- ZrNi on a Ge (110) substrate: ML-r2SCAN with HSE06 band edges (remark: this method failed a lab check) electron barrier 0.5 eV
- YZn12 on an InP (001) substrate: ML-r2SCAN with HSE06 band edges (remark: this method failed a lab check) electron barrier 0.2 eV
- ZrRu on an InP (001) substrate: ML-r2SCAN with HSE06 band edges (remark: this method failed a lab check) electron barrier 0.3 eV
- Zr3Si2 on CdZnTe2(110): ML-r2SCAN with HSE06 band edges (remark: this method failed a lab check) electron barrier 0.4 eV
- ZrIr2 on AlN(000-1): ML-r2SCAN with HSE06 band edges (remark: this method failed a lab check) electron barrier 1.7 eV
- V2Ga5 on c-BN(001): ML-r2SCAN with HSE06 band edges (remark: this method failed a lab check) electron barrier 3.1 eV
- MoN on a H-terminated diamond (111) substrate: ML-r2SCAN with HSE06 band edges (remark: this method failed a lab check) electron barrier 4.7 eV
- TaNi2Ga on a Si (001) substrate, with Se segregation: ML-r2SCAN with HSE06 band edges (remark: this method failed a lab check) electron barrier 0.3 eV